| compound | symmetry | method | bulk elastic modulus [GPa] |
|---|---|---|---|
| zirconium aluminum copper nitride ZrAl3Cu4N12 | C2/m, No. 12 | ML-DFT (PBEsol) | 169 |
| zinc manganese tungsten oxide Zn2MnWO6 | P42nm, No. 102 | ML-r²SCAN+U | 160 |